Neural-network predictions for materials that may not exist (not first-principles results):

According to ML-r2SCAN+rVV10, amorphous Ge30P3Se30S37 (remark: a learned potential made the glass) has a density of 3.3 g/cm³.
At the ML-r2SCAN+rVV10 level, a face-centered cubic platinum (100)/skutterudite iridium triarsenide (100) junction (remark: this method failed a lab check) shows a work of separation of 3.2 J/m².
According to ML-r2SCAN with HSE06 band edges, an O vacancy (VO) in SrBiO$_{2}$Br (Cmcm) (optimal growth conditions for forming the defect) (remark: further charges may be stable) has a formation energy with Fermi level in mid gap of 1.6 eV.
At the ML-r2SCAN+rVV10 level, bilayer Sr$_{3}$Fe$_{2}$O$_{5}$I$_{2}$ (remark: this method failed a lab check) shows a work of separation of 0.29 J/m².
According to ML-DFT (r2SCAN), SnAg$_{2}$Al$_{2}$ (I4/mmm) has a resistivity at 300 K of 10 μΩ cm.
At the ML-r2SCAN+rVV10 with HSE06 band edges level, rhombohedral MgPSe$_{3}$ (0001) contacted by monoclinic hafnium tritelluride (001) (remark: this method failed a lab check) shows an electron barrier of 1.4 eV.
At the ML-DFT (r2SCAN) level, Se solute in Cu at 450 K shows a free energy of segregation to grain boundaries of -0.8 eV.
At the ML-r2SCAN with HSE06 band edges level, LaRu$_{2}$/AlGaN$_{2}$ (0001) (remark: this method failed a lab check) shows an electron barrier of 0.8 eV.
According to ML-DFT (r2SCAN), a ScYSe(111) slab (P4/nmm) has a surface energy of 0.9 J/m².
At the ML-DFT (r2SCAN) level, SrAs$_{2}$O$_{6}$ (C2/c) shows a hole mass of 2.5 m_e.
At the ML-r2SCAN+rVV10 level, P-3m1 Ho2O2Se(0001) on Immm RbO(011) (remark: this method failed a lab check) shows a work of separation of 0.2 J/m².
According to ML-DFT (r2SCAN), K$_{5}$CuCl$_{8}$ (R$\bar{3}$m) has an energy of formation of -1.8 eV per atom.
At the ML-DFT (r2SCAN) level, AgSb on amorphous ZrO2 (remark: a learned potential made the glass) shows a unrelaxed work of separation of 0.3 J/m².
At the ML-r2SCAN+rVV10 and HSE06 level, In$_{4}$SeS$_{3}$ (Pm) shows a static permittivity of 12.
At the ML-r2SCAN+rVV10 with HSE06 band edges level, monolayer Sb2Te3 on NbC(100) (remark: this method failed a lab check) shows an electron barrier of -0.4 eV.
According to ML-hybrid DFT (HSE06), Hf$_{6}$MnTe$_{2}$ (P$\bar{6}$2m) has a predicted band gap of 0.0 eV.
According to ML-HSE06 + SOC, InAs0.5625P0.4375/In0.8125Al0.1875As on In0.875Al0.125P(110) (remark: this method failed a lab check) has an electron barrier from the first layer into the second of 0.1 eV.
According to ML-DFT (r2SCAN), Zn5Al4 (I4/mmm) has a bulk modulus of 90 GPa.
At the ML-hybrid DFT (HSE06) level, ZnMn$_{3}$Al$_{8}$O$_{16}$ (P$\bar{4}$m2) shows a predicted band gap of 4.4 eV.
At the ML-r2SCAN with HSE06 band edges level, calcium monosilicide/aluminum antimonide (001) (remark: this method failed a lab check) shows an electron barrier of 0.7 eV.
According to ML-r2SCAN+rVV10 with HSE06 band edges, Hf(0001) on LaGaO3(120) (orthorhombic perovskite structure) has an electron barrier of 1.6 eV.
At the ML-r2SCAN+rVV10 level, titanium (0001) on a zinc fluoride (110) substrate (remark: this method failed a lab check) shows a work of separation of 2.4 J/m².
At the ML-r2SCAN with HSE06 band edges level, AuGa$_{2}$/F-terminated diamond (111) (remark: this method failed a lab check) shows an electron barrier of 0.7 eV.
At the ML-DFT (r2SCAN) level, a Li$_{4}$CdInP$_{3}$S$_{7}$(012) slab (P1) shows an ionization potential of 5.4 eV.